Machine-learning estimates, not calculations

{"formula": "wurtzite BeO", "case": "N_O-V_O pair carrying total charge +3", "xc": "ML-predicted r2SCAN", "migration barrier [eV]": 2.43}
{"formula": "MoS2", "sg": "P63/mmc", "case": "Ta migration by the interstitial mechanism, bulk 2H, charge +2", "xc": "ML-predicted HSE06", "migration barrier [eV]": 1.57}
{"formula": "Sc2O3", "sg": "Ia-3", "case": "interstitial Mo diffusion, bixbyite, charge +4", "xc": "ML-predicted HSE06", "long-range migration barrier [eV]": 2.01}
{"formula": "Ga2O3", "sg": "C2/m", "case": "Se hopping via vacancies, β-phase, on O's site, paired with a vacancy of O, charge 0", "xc": "estimated HSE06", "kinetic barrier to long-range diffusion [eV]": 3.98}
{"formula": "Al2O3", "sg": "C2/m", "case": "Mn migration by the vacancy mechanism, θ-phase, on Al's site, paired with a vacancy of Al, charge -2", "xc": "ML-r2SCAN", "rate-limiting migration barrier [eV]": 2.78}
{"formula": "SiC", "case": "+1 state of Li_C bound to a nearest-neighbour C vacancy, 4H", "xc": "surrogate r2SCAN", "migration barrier [eV]": 4.03}
{"formula": "ZnS", "sg": "F-43m", "case": "Ga migration by the interstitial mechanism, zinc-blende, charge +3", "xc": "ML-estimated r2SCAN", "migration barrier [eV]": 1.35}
{"formula": "cubic BN", "case": "+2 state of Ca(i)", "xc": "ML-estimated r2SCAN", "kinetic barrier to long-range diffusion [eV]": 1.93}
{"formula": "fluorite CaF2", "case": "As on F moving with a neighbouring V_F in charge state -1", "xc": "surrogate HSE06", "migration barrier [eV]": 2.28}
{"formula": "zinc-blende InP", "case": "diffusing C interstitials carrying total charge -2", "xc": "ML-estimated r2SCAN", "activation energy for migration [eV]": 1.24}
{"formula": "In2O3", "case": "N in interstitial configuration with charge +1, bixbyite", "xc": "surrogate r2SCAN", "rate-limiting migration barrier [eV]": 1.72}
{"formula": "germanium", "case": "Ga atom at an interstitial site with charge +3", "xc": "estimated r2SCAN", "kinetic barrier to long-range diffusion [eV]": 0.72}
{"formula": "SrTiO3", "sg": "I4/mcm", "case": "Se_O-V_O pair [0], tetragonal", "xc": "ML-predicted r2SCAN", "hopping barrier for long-range diffusion [eV]": 2.28}
{"formula": "YOF", "sg": "R-3m", "case": "-3 state of La on the Y site paired with a Y vacancy, rhombohedral", "xc": "estimated r2SCAN", "hopping barrier for long-range diffusion [eV]": 3.16}
{"formula": "Y2O3", "sg": "Ia-3", "case": "Cu migration by the interstitial mechanism, bixbyite, charge +2", "xc": "ML-predicted r2SCAN", "migration barrier [eV]": 1.07}
{"formula": "C", "case": "Ca_C + V_C complex with charge -4, diamond-cubic", "xc": "ML-predicted r2SCAN", "kinetic barrier to long-range diffusion [eV]": 7.83}